Surrogate-model predictions

the ScAl$_{3}$(111)/Pt$_{2}$B(10$\bar{1}$0) interface was studied in ML-r2SCAN+rVV10, where its work of separation equals 3.6 J/m².

Cmcm ScGe(001) on F-43m GaN(110) was studied in ML-r2SCAN+rVV10 (remark: this method failed a lab check: work of separation), where its work of separation equals 2.1 J/m².

the GaF$_{3}$(10$\bar{1}$4)/Cu$_{3}$TaTe$_{4}$(110) interface was studied in ML-r2SCAN+rVV10, where its work of separation equals 0.7 J/m².

the CoSi(100)/SrMg(110) interface was studied in ML-r2SCAN+rVV10, where its work of separation equals 2.2 J/m².

the Zr$_{3}$Te(110)/SnO$_{2}$(100) interface was studied in ML-r2SCAN+rVV10 (remark: this method failed a lab check: work of separation), where its work of separation equals 5.4 J/m².

Within ML-r2SCAN+rVV10, the RbTmS$_{2}$(10$\bar{1}$4)/SnNb$_{2}$O$_{6}$(100) interface is found to have a work of separation of 0.4 J/m².

Within ML-r2SCAN+rVV10, the LaMg(110)/MoSe$_{2}$(0001) interface (remark: this method failed a lab check: work of separation) is found to have a work of separation of 1 J/m².

the LaP(100)/PdSe$_{2}$(001) interface was studied in ML-r2SCAN+rVV10, where its work of separation equals 0.8 J/m².

the tetragonal HfO$_{2}$(001)/AlGaN$_{2}$(010) [wurtzite (10-10)] interface was studied in ML-r2SCAN+rVV10, where its work of separation equals 1.7 J/m².

Within ML-r2SCAN+rVV10, the cubic TaN(100)/TiO(20$\bar{1}$) interface is found to have a work of separation of 1.8 J/m².

C2/m TaSb2(20-1) on Fm-3m RbF(100) was studied in ML-r2SCAN+rVV10 (remark: this method failed a lab check: work of separation), where its work of separation equals 0.2 J/m².

a film of RuAl(110) on MnP-type PtSi(011) was studied in ML-r2SCAN+rVV10 (remark: this method has passed no lab check, and failed one on pairs that react), where its work of separation equals 3.1 J/m².

the ZrN(100)/ScN(100) interface was studied in ML-r2SCAN+rVV10 (remark: this method failed a lab check: work of separation), where its work of separation equals 3.6 J/m².

P42/mnm MoO2(001) on Im-3m Fe(111) was studied in ML-r2SCAN+rVV10, where its work of separation equals 2.6 J/m².

Within ML-r2SCAN+rVV10, the Ag$_{2}$SeO$_{4}$(001)/BaMg$_{2}$P$_{2}$(0001) interface is found to have a work of separation of 1.3 J/m².

Within ML-r2SCAN+rVV10, Pm-3m LaPb3(110) on Pm-3m Ba3SnO(110) is found to have a work of separation of 1 J/m².